Machine-learning estimates, not calculations

estimated r²SCAN+rVV10 predicts that hexagonal Nb₄AlC₃(0001) on TiSi₂(010) [Fddd] has a W_sep of 3.98 J/m^2.